Estimates, from a fitted model

Columns: ML-estimated E_g [eV]; ML-estimated mean atomic volume [Å³]; ML-estimated bulk modulus [GPa]
monoclinic FeCl₂O₆ (C2/m) | 3.1 14.68 21
Rb0.7K0.3Cl | 8.2 34.4 17
Cu2CrAs2O10 | 2.3 12.67 56
TmAg₃Se₃ | 1.1 22.7 56
CoZn2S3 (Pnma) | 2.2 19.19 68
CsNd₉Zn₄Se₁₈ | 2.0 26.5 50
Sr9CuAu3IO14 | 2.1 16.52 80
NiP₂Se₄ | 1.2 22.0 29
TmAg₀.₄Li₀.₆S₂ | 2.6 20.6 64
Ca₀.₈Ba₀.₂O | 5.7 15.35 100
Sn₂Ge₃P₆O₂₅ | 5.3 12.82 59
Lu₀.₂Ho₀.₈VO₄ | 3.7 13.20 140
ReOTe₀.₂Se₀.₈ | 0.9 16.46 110
SrFe₁.₈₈Ni₀.₁₂As₂ | 0.29 18.97 65
Rb₀.₉₄Cs₀.₀₆LiBr₂ | 6.6 31.8 16
Sr3Al0.1Ga1.9As4 | 1.2 26.6 48
SrGeN2 | 3.4 14.65 120
HgTl₂S₈ | 2.1 25.1 22
Cs2SnBr5.5I0.5 (Fm-3m) | 2.4 36.7 12
tetragonal Hg₆K₂S₇ (P4₂nm) | 1.6 25.8 37
Dy₃CuGe₀.₉Si₀.₁S₇ | 2.4 20.2 75
Er0.19Tb0.81PO4 | 7.9 12.23 140
BiNdP₂O₈ | 4.4 13.14 90
Fe0.22In0.78NaO2 | 2.7 12.06 110
Cs2SCl6 | 2.7 29.6 13
AlBa₃O₄Cl | 5.1 18.93 71
Cu₇BSe₅Br | 1.7 18.19 67
RuZrO₄ | 1.1 10.96 230
Cu₂Mo₀.₇W₀.₃Se₄ | 1.4 23.2 26
K4IrSe4 | 1.1 30.5 19
Co₄Ga₄GeS₁₂ | 1.8 19.21 52
Sb3ClO4 | 3.1 18.41 30